These calculated values have been blurred a little, so none is exact

[approximate HSE06] α-quartz SiO2, complex of a single F interstitial and the Ge-on-Si substitution at nearest-neighbour separation (remark: Ge_Si–F_i(+1) can rearrange into a lower defect; Ge_Si–F_i can rearrange into a lower defect; F_i(+1) can rearrange into a lower defect; F_i can rearrange into a lower defect): binding energy (positive if they attract) (Fermi level at the valence band's top) = 0.37 eV
[approximate HSE06] beta-Si3N4 in P63/m, aluminum replacing a silicon atom next to germanium at a silicon site (remark: Al_Si–Ge_Si(-3) has rearranged away from the named sites; some electrons of Al_Si–Ge_Si(-3) may be the host's own): charge-conserving binding energy for Al_Si(-1) + Ge_Si(-2) → Al_Si–Ge_Si(-3) = -0.78 eV
[approximate HSE06] β-Ga2O3, In at a site normally held by Ga and the C_O substitutional defect side by side: (0/-1) level measured from the valence band maximum = 3.43 eV
[approximate HSE06] wurtzite GaN, F atom occupying a N site paired with O replacing a N atom: binding energy (positive if they attract) (F_N(0) + O_N(+1) → F_N–O_N(+1)) = 0.6 eV